Estimated by a model fitted to DFT

At the ML-HSE06 level, the K_Ga-Sc_Ga pair in wurtzite GaN in P63mc (remark: shallow levels aren't counted) shows a transition level above valence band (-1/-2) of 1.38 eV. According to ML-estimated HSE06, interstitial Pd [0] in Y3Al5O12 (garnet) has a hopping barrier for long-range diffusion of 0.52 eV. At the estimated HSE06 level, Sc at a site normally held by Ca and Sc on the Ca sublattice on neighbouring sites in alpha-CaF2 shows a reaction energy gain for Sc_Ca(0) + Sc_Ca(0) → Sc_Ca–Sc_Ca(0) of 0.84 eV. At the ML-estimated HSE06 level, a complex of W on the Zn sublattice and substitutional Li on the Zn site at nearest-neighbour separation in InGaZnO4 in P2/m (an ordered alloy) shows a charge-conserving binding energy for Li_Zn(-1) + W_Zn(+2) → Li_Zn–W_Zn(+1) of 0.8 eV. At the ML-estimated HSE06 level, a H interstitial paired with interstitial K in α-quartz SiO2 shows a complex binding energy, H_i(-1) + K_i(-1) → H_i–K_i(-2) of -0.38 eV. At the ML-HSE06 level, interstitial hafnium next to a potassium interstitial in monoclinic HfO2 in P21/c shows a fixed-charge binding energy for Hf_i(+1) + K_i(+1) → Hf_i–K_i(+2) of -0.03 eV. According to surrogate HSE06, migration of interstitial As in ZrSiO4 in I41/amd (zircon-type, charge -1) has a migration energy of 0.64 eV. According to ML-estimated HSE06, germanium on a lattice site adjacent to vanadium at an interstitial site in diamond cubic silicon (remark: shallow levels aren't counted) has a transition level below conduction band (+2/+1) of 0.76 eV. At the ML-predicted HSE06 level, the 1NN complex of interstitial O with a single P atom replacing Zr in monoclinic ZrO2 in P21/c shows an energy gain upon P_Zr(+1) + O_i(+1) → P_Zr–O_i(+2) of 0.56 eV. According to ML-estimated HSE06, the F-on-As substitution paired with Ta on the Ga sublattice at nearest-neighbour distance in zinc-blende GaAs (remark: shallow levels aren't counted) has a thermodynamic charge transition level (+2/0) from the valence band of 0.58 eV. At the estimated HSE06 level, the Ge_Sn-Li_Sn complex in α-SnO shows an energy gain upon Ge_Sn(0) + Li_Sn(-1) → Ge_Sn–Li_Sn(-1) of 0.04 eV. According to ML-predicted HSE06, a complex of substitutional La on the Ge sublattice and substitutional O on the Ge sublattice in germanium has a binding energy (positive if they attract) (La_Ge(-1) + O_Ge(+1) → La_Ge–O_Ge(0)) of 2.19 eV. At the surrogate HSE06 level, the Ga_Al-Ta_Al pair in α-Al2O3 (remark: shallow levels aren't counted) shows a transition level above valence band (+2/+1) of 4.66 eV. At the surrogate HSE06 level, Be on the Si site next to a Cl atom at an interstitial site in 4H-SiC shows a charge-conserving binding energy for Be_Si(-2) + Cl_i(+1) → Be_Si–Cl_i(-1) of 2.57 eV. At the estimated HSE06 level, Mn migration by the interstitial mechanism in Y2O3 in Ia-3 (bixbyite, charge +1) shows a migration enthalpy of 0.97 eV. At the estimated r2SCAN level, Ti on interstitial sites [+2] in BAs in F-43m (zinc-blende) shows a kinetic barrier to long-range diffusion of 2.51 eV. At the ML-r2SCAN level, substitutional Si on the As sublattice diffusing with a As vacancy carrying total charge +2 in AlAs in F-43m (zinc-blende) shows a hopping barrier for long-range diffusion of 2.23 eV. According to ML-HSE06, a nearest-neighbor pair of a potassium interstitial and a vacant carbon site in C in Fd-3m (remark: shallow levels aren't counted) has a +1/0 level, VBM-referenced of 0.91 eV. At the ML-predicted HSE06 level, the Ag_Si-H_Ge pair in zinc-blende SiGe (an ordered alloy) shows a fixed-charge binding energy for Ag_Si(-1) + H_Ge(-1) → Ag_Si–H_Ge(-2) of 1.13 eV. According to ML-estimated HSE06, the N interstitial adjacent to the Cr interstitial in anatase TiO2 in I41/amd has a binding energy (positive if they attract) (Fermi level at the conduction band's bottom) of 0.85 eV. At the ML-predicted HSE06 level, Sr on Zr's site next to Ti on Hf's site in Hf0.5Zr0.5O2 in hafnia's polar orthorhombic form, with Hf and Zr in alternate (001) planes (remark: shallow levels aren't counted) shows a thermodynamic +1/0 level above the valence band of 0.64 eV. At the ML-HSE06 level, a Sn_Al substitution beside Fe at an Al site in wurtzite AlN (remark: shallow levels aren't counted) shows an energy of the 0/-2 transition above the valence band top of 4.9 eV. According to estimated HSE06, a complex of aluminum in place of one molybdenum atom and interstitial iron in molybdenite (MoS2) in P63/mmc (remark: shallow levels aren't counted) has a depth of the 0/-1 level below the CBM of 1.3 eV. According to ML-predicted r2SCAN, Cd_Ti bound to a nearest-neighbour Ti vacancy in TiC in Fm-3m (rock-salt) has a diffusion barrier of 5.02 eV.